Properties predicted by machine learning for materials that may not exist.

formula & space group & system & theory & result \\
\hline
Ca$_{4}$GeSe$_{2}$ & I-42d, #122 & (110) facet & ML-r²SCAN+rVV10 & surface energy 0.8 J/m² \\
K dissolved in Ag at 850 K & - & - & ML-r²SCAN & free energy of segregation to grain boundaries -0.8 eV \\